monoclinic CO12S2Tc2Tl4 (space group Cc, monoclinic) by ML-r²SCAN => hole effective mass m_h* 16.4 m₀